ML estimates for possibly hypothetical materials (not simulated directly).

- Br₈Sc₅ (#12): ML-r2SCAN+rVV10 estimated band gap 0.23 eV
- titanium disulphide (TiS₂) (#164), Ir at the S position: ML-HSE06 hybrid DFT (remark: further charges may be stable) transition level above valence band (0/-1) 0.29 eV